Estimated by a model fitted to DFT

Crystal, Symmetry, Case, Method, Remark, (+1/-1) thermodynamic transition level above the valence band edge [eV]
monoclinic ZrO2, P21/c, I on O's site next to Zn on Zr's site, ML-HSE06, shallow levels aren't counted, 1.45